1. Ac2Cu2O5 (space group Pbam): ML-PBEsol+U strongest IR peak position 329 cm⁻¹
2. Ba2 Se4 Zr1 (space group I4/mmm, no. 139): ML-r2SCAN+rVV10 and r2SCAN strongest IR peak position 190 cm⁻¹
3. La5 Nb2 O12 (space group C2/m, no. 12): ML-r2SCAN and HSE06 strongest IR peak position 257 cm⁻¹
4. KNaPO3F (space group Pc): ML-r2SCAN and HSE06 strongest IR peak position 1124 cm⁻¹
5. Ga10 Ge2 Sn3 Tc5 (space group P2₁/c, no. 14): ML-r2SCAN+rVV10 and r2SCAN strongest IR peak position 228 cm⁻¹
6. Cs1 Cu1 Gd2 Se4 (space group Cmcm, no. 63): ML-r2SCAN+rVV10 and PBEsol strongest IR peak position 132 cm⁻¹
7. Na1 O12 P4 Sm1 (space group C2/c, no. 15): ML-r²SCAN strongest IR peak position 1035 cm⁻¹
8. Bi4 Pd4 Ti3 (space group Pmn2₁, no. 31): ML-r²SCAN strongest IR peak position 200 cm⁻¹
9. Rb10 S11 Sm1 Tl3 (space group R3̄m, no. 166): ML-r2SCAN+U+rVV10 and PBEsol+U strongest IR peak position 204 cm⁻¹
10. Cl1 Hg3 Sb1 Se4 (space group P6₃mc, no. 186): ML-r²SCAN strongest IR peak position 113 cm⁻¹
11. AgLaO2 (space group P63/mmc): ML-r²SCAN strongest IR peak position 255 cm⁻¹
12. Li3IrH4 (space group Cmcm): ML-r²SCAN strongest IR peak position 1677 cm⁻¹
13. NaMnW2O8 (space group P2/c): ML-r2SCAN+U and HSE06 strongest IR peak position 631 cm⁻¹
14. Ca1 La1 Mg1 Nb1 O6 (space group P2₁, no. 4): ML-r2SCAN+U and HSE06 strongest IR peak position 322 cm⁻¹
15. SrMgGa5AuSe3S7 (space group P21): ML-r²SCAN strongest IR peak position 310 cm⁻¹
16. Li3GaH4 (space group Cmcm): ML-r²SCAN strongest IR peak position 1032 cm⁻¹
17. In1 Se3 Y1 Zn1 (space group Pnma, no. 62): ML-r2SCAN+rVV10 and r2SCAN strongest IR peak position 143 cm⁻¹
18. Ca1 O6 Sc2 Ti1 (space group R3, no. 146): ML-r²SCAN strongest IR peak position 350 cm⁻¹
19. Ag2 C1 Mn1 S4 (space group I4̄, no. 82): ML-r2SCAN and HSE06 strongest IR peak position 895 cm⁻¹
20. Cd1 Cl6 K4 (space group R3̄c, no. 167): ML-r2SCAN+rVV10 and r2SCAN strongest IR peak position 162 cm⁻¹
21. Ca1 Mg1 S2 (space group Pmc2₁, no. 26): ML-r²SCAN strongest IR peak position 276 cm⁻¹
22. Mg1 O15 Ti6 Zn2 (space group P6̄m2, no. 187): ML-r2SCAN and HSE06 strongest IR peak position 344 cm⁻¹
23. Ag2 Fe3 O14 P4 (space group P1̄, no. 2): ML-r2SCAN+U and HSE06 strongest IR peak position 1076 cm⁻¹
24. B5 O10 Y1 Zn1 (space group P2₁/c, no. 14): ML-r²SCAN strongest IR peak position 1186 cm⁻¹
25. Ba2NiUO6 (space group Ibam): ML-r²SCAN strongest IR peak position 525 cm⁻¹
26. SmSrW2O8 (space group P-1): ML-r²SCAN strongest IR peak position 625 cm⁻¹
27. La3IrO6 (space group R-3): ML-r2SCAN and HSE06 strongest IR peak position 361 cm⁻¹
28. Cu1 Er1 Mo2 O8 (space group P1̄, no. 2): ML-r²SCAN strongest IR peak position 764 cm⁻¹
29. Bi2 S5 Zr1 (space group Cmcm, no. 63): ML-r2SCAN+rVV10 and PBEsol+U strongest IR peak position 151 cm⁻¹
30. Cr3 O12 Sc2 (space group P1̄, no. 2): ML-r²SCAN strongest IR peak position 846 cm⁻¹
31. Co2 Ga1 Sb1 V2 (space group I4̄2d, no. 122): ML-r²SCAN strongest IR peak position 280 cm⁻¹
32. F1 La2 O4 Sm1 (space group P4/mmm, no. 123): ML-r²SCAN strongest IR peak position 223 cm⁻¹